Estimates, from a fitted model

Columns: ML-estimated band gap [electron volts]; ML-estimated formation enthalpy [eV/atom]
Pt2PC4Cl5O12 2.71 -1.07
Cl3Ge3H9Lu (No. 2) 4.84 -0.48
ClMoO4Rb3 4.60 -2.19
AsBrSe 2.02 -0.30
CsIn0.5Y0.5CdSe3 2.32 -1.27
Li2Cd0.94Hg0.06GeS4 3.07 -0.99
NaSi0.69Ge0.31 1.31 -0.12
lithium bismuth telluride (Li3BiTe4) 0.40 -0.67
BaCs2P2Se11 2.24 -0.75
europium sodium lithium antimonide (EuNa0.2Li0.8Sb) 0.69 -1.05
K2SrGeTe4 1.49 -1.02
Ag2.1Hg0.25Cd0.77Sn0.77Si0.2Se4 1.16 -0.35
K2Mo2O11Te2 3.50 -1.79
Ba2ClH3 (No. 164) 3.02 -1.21
N2O15P4Zr4 4.82 -2.95
aluminum lanthanum oxide (Al0.4La1.6O3) 5.62 -3.73
cesium rubidium indium sulfide (Cs0.97Rb0.03InS2) 3.43 -1.16
thallium niobium sulfide (TlNbS3) 0.87 -0.86
Y4InAsS9 2.10 -1.71
Pb0.4Ge0.9Se0.1Te0.6 0.55 -0.18
SnO0.6S1.4 2.20 -0.85
CdS0.8Te0.2 1.86 -0.71
La3Yb3BeTeSe9 1.31 -1.96
SrCl1.2I0.8 6.09 -2.51